Ti3Rh5 on Si(001), with segregated Ba by ML-r2SCAN with HSE06 band edges (remark: this method failed a lab check) → n-type Schottky barrier height 0.43 eV